# Properties predicted by machine learning for materials that may not exist (not first-principles results)

formula	symmetry	theory	elastic constant (C11) [GPa]
Ti₃Si	Cmcm, no. 63	ML-DFT (r2SCAN)	204